Machine-learning estimates.

CaPtS3 (space group Pnma) was studied in ML-r²SCAN+rVV10, where its formation energy equals -1.16 eV/atom. EuPd2ZnAl (space group P4/nmm) was studied in ML-DFT (r2SCAN), where its plasma frequency equals 4.05 eV. Within ML-RPBE, a (010) slab of Sc8NiGa3 (space group Imm2) is found to have an adsorption energy of H by RPBE of -1.04 eV. Cl_O in Tl4Ti3O8 (space group P-3m1) was studied in ML-r²SCAN with HSE06 band edges (remark: further charges may be stable), where its transition level above valence band (+1/0) equals 2.30 eV.